Surrogate-model predictions

Task: estimate the ML-predicted HSE06 result for the Si–Li complex (Si_N–Li_i) in β-trisilicon tetranitride (P6_3/m, no. 176).
Answer: binding energy (positive if they attract) (between neutral defects) 3.48 eV

Task: estimate the surrogate HSE06 result for the Y–vacancy complex (Y_Ga–V_Ga) in hexagonal gallium mononitride (remark: shallow levels aren't counted).
Answer: transition level above valence band (0/-1) 1.46 eV

Task: estimate the ML-predicted HSE06 result for the Zr–vacancy complex (Zr_Zn–V_Ga) in indium gallium zinc oxide (InGaZnO4) (P2/m, no. 10) (long-range-ordered alloy).
Answer: binding energy (positive if they attract) (between neutral defects) 4.6 eV

Task: estimate the estimated HSE06 result for the vacancy–Na complex (V_Ga–Na_i) in beta-gallium sesquioxide (remark: shallow levels aren't counted).
Answer: transition level above valence band (+1/0) 1.12 eV